Machine-learning estimates for possibly hypothetical materials (not calculations):

When V8WRu2 (space group C2/m) is calculated with ML-r2SCAN meta-GGA, the plasma energy ħω_p is 4.8 eV. When a PdGa5/Ge(100) stack is calculated with ML-r2SCAN with HSE06 band edges (remark: this method failed a lab check), the ΦBn is 0.7 eV.